ML-DFT (r2SCAN) gives Ba2ZnSn (Fm-3m, cubic) a plasma frequency of 1.10 eV. ML-DFT (r2SCAN) predicts that MnFeSn4 (I4/mcm) has a plasma frequency of 2.81 eV. ML-DFT (r2SCAN) predicts that PdRu2Zn (Fm-3m, cubic) has a plasma frequency of 5.51 eV. ML-DFT (r2SCAN) gives PdPt4Au (P4/mmm, tetragonal) a plasma frequency of 6.37 eV. ML-r2SCAN+rVV10 predicts that O8IrSc2 (C2/m, monoclinic) has a plasma frequency of 1.18 eV. ML-DFT (r2SCAN) predicts that Mg2NiIn (P4/mmm, tetragonal) has a plasma frequency of 6.84 eV. ML-r2SCAN+U gives La2NiFeO6 (C2/m, monoclinic) a plasma frequency of 2.42 eV. ML-DFT (r2SCAN) gives W4RhCu (Cmmm) a plasma frequency of 5.21 eV. ML-r2SCAN, from the Fermi surface predicts that Mg3Pd2Te7 (P-3m1, trigonal) has a mean plasma frequency of 3.23 eV. ML-DFT (r2SCAN) gives MnFeCoSi (Fm-3m, cubic) a plasma frequency of 3.10 eV. ML-DFT (r2SCAN) predicts that CoRuO4 (I41md, tetragonal) has a plasma frequency of 1.49 eV. ML-DFT (r2SCAN) gives Pu2Mg12Ga3Ir45Pd6 (Pm, monoclinic) a plasma frequency of 2.45 eV. ML-DFT (r2SCAN) gives Cu2PtAu (P4/mmm, tetragonal) a plasma frequency of 6.82 eV. ML-DFT (r2SCAN) gives Hf3Si (Pm-3n, cubic) a plasma frequency of 4.30 eV. ML-DFT (r2SCAN) predicts that Ba6Sc2In3Au5 (P63/mmc, hexagonal) has a plasma frequency of 1.75 eV. ML-DFT (r2SCAN) gives Ti8Ca3N2 (C2/m, monoclinic) a plasma frequency of 1.62 eV. ML-DFT (r2SCAN) gives Zr3TiN2 (Cmcm, orthorhombic) a plasma energy in r2SCAN of 3.55 eV. ML-DFT (r2SCAN) gives SrRh12Si6 (P21/m) a plasma frequency of 2.34 eV. ML-DFT (r2SCAN) predicts that Ba7Sr4Ca6Mg2 (P3, trigonal) has a plasma frequency of 1.30 eV. ML-DFT (r2SCAN) predicts that BaAgAuIn (R3m, rhombohedral) has a plasma frequency of 4.81 eV. ML-r2SCAN, from the Fermi surface gives MgMnSnS4 (Imma, orthorhombic) a mean plasma frequency of 0.95 eV. ML-DFT (r2SCAN) gives Rh2SiSb (P21/m, monoclinic) a plasma frequency of 3.63 eV. ML-DFT (r2SCAN) gives Sr5Ag5Zn2 (C2/m) a plasma frequency of 3.47 eV. ML-DFT (r2SCAN) gives Y14Ni8C9N9 (C2/c, monoclinic) a plasma frequency of 1.62 eV.